Approximate values from a learned model (not simulated directly).

When ZrAg2Al2 (C2/m) is calculated with ML-r²SCAN, the daylight through a 10 nm film is 24.4 %.